Surrogate-model predictions

{"compound": "Re(0001) on ZrC(110) (rock salt structure)", "method": "ML-r²SCAN+rVV10", "remark": "this method has passed no lab check, and failed one on pairs that react", "work of separation [J/m²]": 4.92}